## (01-12) SmAgO2 surface (R-3m)
ML-DFT-r2SCAN results
remark: 4f levels left out
ionization potential: 5.1 eV